crystal & symmetry & method & remark & maximum zone-center phonon frequency (no LO-TO splitting) [cm^-1] \\
\hline
monoclinic Ba1 Er1 Rb1 S3 & C2/m, #12 & ML-r²SCANh & without LO-TO splitting & 277 \\
hexagonal Br1 H1 O1 Sr1 & P6$_{3}$mc, #186 & ML-r²SCAN+D4 & without LO-TO splitting & 3775 \\
monoclinic ordered AgInTe$_{1.5}$S$_{0.5}$ & C2, #5 & ML-r²SCAN+rVV10 & without LO-TO splitting & 294 \\
orthorhombic Al2 S4 Zn1 & Cmc2$_{1}$, #36 & ML-DFT-r2SCAN & without LO-TO splitting & 492 \\
GeTi4N3 & P63/mmc & ML-DFT-r2SCAN & without LO-TO splitting & 588 \\
CuCoP2O7 & P-4m2 & ML-r²SCAN+U & without LO-TO splitting & 1175 \\
monoclinic Bi2 Cr2 Ge1 Hf2 Mg1 O12 & P2$_{1}$/c, #14 & ML-r²SCAN+U & without LO-TO splitting & 763 \\
monoclinic ordered Zn$_{0.5}$Hg$_{0.5}$CrPO$_{5}$ & C2, #5 & ML-r²SCANh & without LO-TO splitting & 1120 \\
monoclinic ordered CaSn$_{0.5}$Ge$_{0.5}$S$_{2}$ & Cm, #8 & ML-r²SCAN+rVV10 & without LO-TO splitting & 310 \\
tetragonal Co2 Y5 Zn1 & I4/mcm, #140 & ML-DFT-r2SCAN & without LO-TO splitting & 202 \\
MnZn6P3Ru3F3 & P3m1 & ML-DFT-r2SCAN & without LO-TO splitting & 432 \\
rhombohedral B2 Cr1 Ir1 O6 & R$\bar{3}$, #148 & ML-r²SCAN+U & without LO-TO splitting & 1249 \\
monoclinic ordered Ba$_{0.2}$Ca$_{0.8}$O & C2/m, #12 & ML-PBE0 & without LO-TO splitting & 496 \\
monoclinic Bi2 Cu5 La3 O15 & Cm, #8 & ML-r²SCAN+U & without LO-TO splitting & 639 \\
HfS5 & Cmcm & ML-r²SCAN+rVV10 & without LO-TO splitting & 509 \\
orthorhombic Ga2 Li9 Mg3 N7 & Ama2, #40 & ML-DFT-r2SCAN & without LO-TO splitting & 704 \\
hexagonal N5 Pa2 S2 Sc1 Zn3 & P6$_{3}$/mmc, #194 & ML-DFT-r2SCAN & without LO-TO splitting & 689 \\
Ni3MnTe4 & P-43m & ML-DFT-r2SCAN & without LO-TO splitting & 242 \\
MnPt2O4 & Fd-3m & ML-r²SCAN+U & without LO-TO splitting & 636 \\
orthorhombic ordered Cd$_{0.5}$Zn$_{0.5}$Se$_{0.5}$S$_{0.5}$ & Pca2$_{1}$, #29 & ML-DFT-r2SCAN & without LO-TO splitting & 292 \\
orthorhombic Ni1 Pt1 S1 & Cmcm, #63 & ML-DFT-r2SCAN & without LO-TO splitting & 413 \\
cubic Cd1 Te4 Tm2 & Fd$\bar{3}$m, #227 & ML-DFT-r2SCAN & without LO-TO splitting & 173 \\
Na3Ta4O12 & P1 & ML-DFT-r2SCAN & without LO-TO splitting & 945 \\
LaTiNbO6 & C2 & ML-DFT-r2SCAN & without LO-TO splitting & 767 \\
cubic Rh2 Sn1 Ti1 & Fm$\bar{3}$m, #225 & ML-DFT-r2SCAN & without LO-TO splitting & 207 \\
orthorhombic Cd1 K1 Sc1 Te3 & Cmcm, #63 & ML-DFT-r2SCAN & without LO-TO splitting & 213 \\
Y4MgZnTeSe & Cm & ML-r²SCAN+rVV10 & without LO-TO splitting & 245 \\
monoclinic Cr2 Cs4 F12 Hg1 Rb1 & C2/m, #12 & ML-r²SCAN+U & without LO-TO splitting & 561 \\
Mg6(NO3)(OH)7F4 & P21 & ML-r²SCAN+rVV10 & without LO-TO splitting & 3775 \\
tetragonal Be2 C1 Ge1 N4 & I$\bar{4}$, #82 & ML-DFT-r2SCAN & without LO-TO splitting & 1471 \\
SrAl12O19 & P63mc & ML-DFT-r2SCAN & without LO-TO splitting & 933 \\
K2RbAlP2 & C2/m & ML-r²SCAN+rVV10 & without LO-TO splitting & 419 \\